- C₁₃N₂₀O₂ (Cc): ML-r²SCAN+rVV10 effective mass (holes) 14.5 m_0
- potassium strontium tin telluride (K₂SrSnTe₄) (I-42m): ML-r²SCAN+rVV10 effective mass (holes) 0.85 m_0
- NbSb₄S₁₀Br₅ (R3): ML-r²SCAN+rVV10 effective mass (holes) 3.5 m_0
- lead titanium tin oxide (PbTiSnO₆) (Pca2₁): ML-r²SCAN+rVV10 effective mass (holes) 3.07 m_0
- calcium neodymium nickel oxide (CaNdNiO₅) (P2₁/c): ML-r²SCAN+U effective mass (holes) 5.0 m_0
- Sr₃Te₃PAuS₄ (Fm-3): ML-r²SCAN+rVV10, averaged at 300 K average hole effective mass 1.43 m_0
- C3Se9S2F20 (Pbca): ML-r²SCAN+rVV10 effective mass (holes) 9.3 m_0
- NbMg₇Ge₃N₁₀ (P4/m): ML-DFT (r2SCAN) effective mass (holes) 4.0 m_0
- Hf2Tl2InF11 (Fmmm): ML-DFT (r2SCAN) effective mass (holes) 3.2 m_0
- cadmium manganese indium chloride (CdMnInCl₅) (C2/c): ML-r²SCAN+U+rVV10 effective mass (holes) 2.87 m_0
- CrAs₄O₁₂ (P2₁): ML-r²SCAN+U effective mass (holes) 13.3 m_0
- Ag₂Er₆As₂S₃O₁₃ (P-1): ML-DFT (r2SCAN) effective mass (holes) 2.73 m_0
- Zn4ZrTiO8 (C2/m): ML-r²SCAN+rVV10, averaged at 300 K average hole effective mass 2.07 m_0
- copper tantalum oxide (CuTaO₃) (R-3): ML-DFT (r2SCAN) effective mass (holes) 9.2 m_0
- C₈H₁₀Br₂I₄N₆O₂Co (P-1): ML-r²SCAN+rVV10 effective mass (holes) 6.1 m_0
- Bi₂Rb₃Cl₆F₃ (P-3m1): ML-r²SCAN+rVV10 effective mass (holes) 1.33 m_0
- calcium tantalum oxide (CaTa₄O₁₁) (P6₃22): ML-r²SCAN+rVV10 effective mass (holes) 3.4 m_0
- VO₅P (P4/nmm): ML-DFT (r2SCAN) effective mass (holes) 2.90 m_0
- ZnCdS2 (P21/m): ML-r²SCAN+rVV10 effective mass (holes) 0.81 m_0
- Cs2As2Sb2O7 (P-3m1): ML-DFT (r2SCAN) effective mass (holes) 3.7 m_0
- CdMg30NiO32 (P4/mmm): ML-r²SCAN+U effective mass (holes) 5.1 m_0
- C₃H₃O₃N₃ (C2/c): ML-r²SCAN+rVV10 effective mass (holes) 5.3 m_0
- calcium zinc telluride (CaZn₂Te₃) (Cc): ML-DFT (r2SCAN) effective mass (holes) 1.00 m_0
- Be₃GePN₅ (Pna2₁): ML-r²SCAN, without spin-orbit coupling, averaged at 300 K, over all directions average hole effective mass 1.46 m_0